Estimates, from a fitted model

# ML-estimated band gap energy [eV]; ML-estimated enthalpy of formation [eV/atom]; ML-estimated thermal conductivity [W/(m K)]
GeLi₂Se₄Sr = 2.54, -1.3, 1.5
Ce₀.₉₆La₀.₀₄SeF = 2.01, -3.2, 2.1
ErMnOP = 0.88, -2.2, 4.3
LiMg0.97Co0.03VO4 = 2.82, -2.7, 3.6
Cd₂PI₀.₄Cl₁.₆ = 2.39, -0.8, 0.76
Sr₀.₉₉₉Ni₀.₀₀₁O = 5.69, -3.1, 10
magnesium bromate (Mg(BrO₃)₂) = 5.49, -0.62, 2.2
Ba2SbN3 = 1.68, -0.60, 2.9